Estimated by a model fitted to DFT

Q: What does surrogate DFT-HSE06 give for Ge_Y-Mnᵢ in bixbyite Y₂O₃?
A: The E_bind (Ge_Y⁺¹ + Mnᵢ⁺¹ → (Ge_Y-Mnᵢ)⁺², positive = bound) is 0.77 eV.

Q: What does ML-DFT-HSE06 give for Al_Ga-Br_N in wurtzite GaN (space group No. 186)?
A: The E_bind (p-type limit, EF = Ev, positive = bound) is 0 eV.

Task: estimate the ML-estimated DFT-HSE06 result for C_O-W_Hf in ferroelectric orthorhombic HfO₂.
Answer: E_bind (C_O⁻² + W_Hf⁰ → (C_O-W_Hf)⁻², positive = bound) 0.78 eV

Q: What does surrogate DFT-HSE06 give for C_Ga-In_Ga in zinc-blende GaAs?
A: The E_bind (n-type limit, EF = Ec, positive = bound) is 0.2 eV.

Q: What does ML-DFT-HSE06 give for As_Ga-Mn_Ga in monoclinic Ga₂O₃?
A: The E_bind (As_Ga⁺² + Mn_Ga⁰ → (As_Ga-Mn_Ga)⁺², positive = bound) is 0.16 eV.

Q: What does surrogate DFT-HSE06 give for Mg_Zn-Mg_Zn in cubic ZnS?
A: The E_bind (Mg_Zn⁰ + Mg_Zn⁰ → (Mg_Zn-Mg_Zn)⁰, positive = bound) is 0.04 eV.

Task: estimate the ML-DFT-HSE06 result for Y_Si-V_N in beta-Si₃N₄ (space group No. 176).
Answer: E_bind (Y_Si⁻¹ + V_N⁺¹ → (Y_Si-V_N)⁰, positive = bound) 2.72 eV

Q: What does surrogate DFT-HSE06 give for Ba_Zr-Si_Zr in baddeleyite (ZrO₂)?
A: The E_bind (Ba_Zr⁰ + Si_Zr⁺¹ → (Ba_Zr-Si_Zr)⁺¹, positive = bound) is 1.65 eV.

Task: estimate the ML-DFT-HSE06 result for Cl_N-Clᵢ in BN (space group No. 216).
Answer: E_bind (EF = Ev + Eg/2, positive = bound) 0.39 eV

Task: estimate the ML-estimated DFT-HSE06 result for Ba_Ge-Mnᵢ in rutile GeO₂.
Answer: E_bind (neutral pair from neutral constituents, positive = bound) 4.94 eV

Q: What does ML-DFT-HSE06 give for Li on Si's site next to a vacancy of O in α-quartz SiO2 (space group P3221)?
A: The E_bind (p-type limit, EF = Ev, positive = bound) is 1.37 eV.

Q: What does ML-estimated DFT-HSE06 give for Ca_Hf-K_Hf in ordered Hf₀.₅Zr₀.₅O₂ (space group No. 7) (ordered arrangement of the alloy atoms)?
A: The E_bind (Ca_Hf⁰ + K_Hf⁰ → (Ca_Hf-K_Hf)⁰, positive = bound) is 1.14 eV.

Q: What does estimated DFT-HSE06 give for Si on Al's site next to Sr on Al's site in alpha-Al2O3 (space group R-3c)?
A: The E_bind (Si_Al⁻³ + Sr_Al⁻¹ → (Si_Al-Sr_Al)⁻⁴, positive = bound) is -0.21 eV.

Task: estimate the ML-estimated DFT-HSE06 result for Be_Zn-Kᵢ in wurtzite ZnO.
Answer: E_bind (p-type limit, EF = Ev, positive = bound) 0.13 eV

Q: What does ML-estimated DFT-HSE06 give for Mg_C-Pt_Si in 4H-SiC?
A: The E_bind (Mg_C⁻¹ + Pt_Si⁰ → (Mg_C-Pt_Si)⁻¹, positive = bound) is 2.08 eV.

Q: What does ML-predicted DFT-HSE06 give for Al_La-Ga_La in hexagonal La₂O₃ (space group No. 164)?
A: The E_bind (Al_La⁰ + Ga_La⁻² → (Al_La-Ga_La)⁻², positive = bound) is 0.27 eV.

Task: estimate the ML-estimated DFT-HSE06 result for As_O-Na_Cu in cuprite (Cu₂O).
Answer: E_bind (As_O⁺¹ + Na_Cu⁰ + h⁺ → (As_O-Na_Cu)⁺², positive = bound) 0.47 eV

Task: estimate the estimated DFT-HSE06 result for Se_Si-Fᵢ in diamond cubic Si (space group No. 227).
Answer: E_bind (neutral pair from neutral constituents, positive = bound) 1.52 eV

Q: What does estimated DFT-HSE06 give for Au_Ge-P_Si in zinc-blende Si₀.₅Ge₀.₅ (space group No. 216) (ordered arrangement of the alloy atoms)?
A: The E_bind (EF = Ev + Eg/2, positive = bound) is 0.87 eV.

Task: estimate the ML-DFT-HSE06 result for Sr on Al's site next to interstitial H in wurtzite AlN (space group P63mc).
Answer: E_bind (Sr_Al⁻¹ + Hᵢ⁻¹ → (Sr_Al-Hᵢ)⁻², positive = bound) -0.23 eV

Task: estimate the surrogate DFT-HSE06 result for Zr on In's site next to interstitial N in bixbyite In2O3 (space group Ia-3).
Answer: E_bind (Zr_In⁺¹ + Nᵢ⁰ → (Zr_In-Nᵢ)⁺¹, positive = bound) 0.41 eV

Task: estimate the surrogate DFT-HSE06 result for Pd on Ge's site next to interstitial H in diamond-cubic Ge (space group Fd-3m).
Answer: E_bind (Pd_Ge⁰ + Hᵢ⁺¹ → (Pd_Ge-Hᵢ)⁺¹, positive = bound) 0.95 eV

Q: What does ML-predicted DFT-HSE06 give for Na_Ca-Te_F in cubic CaF₂?
A: The E_bind (Na_Ca⁰ + Te_F⁺³ → (Na_Ca-Te_F)⁺³, positive = bound) is 2.72 eV.

Q: What does estimated DFT-HSE06 give for K_Sn-Ta_Sn in tetragonal SnO?
A: The E_bind (n-type limit, EF = Ec, positive = bound) is 0.29 eV.